Estimates, from a fitted model

# ML-estimated band gap [eV]; ML-estimated static relative permittivity; ML-estimated atomic volume [Å³ per atom]; ML-estimated bulk modulus [GPa]; ML-estimated room-temperature thermal conductivity [W m⁻¹ K⁻¹]
Ga0.9In0.1As0.059Sb0.941 = 0.61 16.2 28.7 56 7.5
Ba1.94ZnCr0.06O3 = 3.3 17.2 17.51 80 1.31
MnS2O4 (Fd-3m) = 4.1 7.0 14.38 47 2.87
Tl2S3 = 1.7 23.8 25.8 24 0.74
K2CdGe2Se6 = 2.2 9.3 29.0 20 0.72
Sr3.6Eu0.4S2O = 1.2 13.2 26.7 52 1.52
CdCaP2O7 = 5.6 8.6 12.30 80 2.18
Sr2AlSb0.75P0.25O6 = 4.7 16.1 11.47 180 3.88
Tl2KSbS3 = 2.0 24.1 28.8 18 0.51
KLuSe4 = 1.7 11.5 26.8 36 1.21
NaCoW2O8 = 2.4 13.4 11.77 100 2.36
Ba2NiMo0.01W0.99O6 = 3.1 16.7 13.08 150 3.64
Zn0.9Bi0.1S = 2.5 10.8 20.6 67 2.57
InHg4As3.07Br2.93 = 1.7 17.4 27.7 27 0.51
Mg2Sn0.88Si0.12 = 0.38 23.5 25.3 44 4.07
Tl3Sb0.2As0.8Se3 (R3m) = 1.3 27.4 28.8 20 0.308
Ga0.48In1.52Se3 (P61) = 2.1 11.8 27.5 34 0.85
Y3GaCuSe7 = 1.8 14.2 23.4 61 0.96
La3TeCl3O6 = 4.0 14.7 17.40 90 1.51
MnTm0.94Lu0.06LiTe3 = 1.2 18.5 27.3 36 0.98
InTlSrSe3 = 1.9 18.4 29.3 29 0.56
MnC2S2I2 = 2.4 7.2 26.4 14 2.04
CaAlGeH (P3m1) = 0.74 21.1 18.09 49 4.49
Ba3Ge0.7Sb2.3Se8 (Pnma) = 1.1 24.9 30.3 32 0.466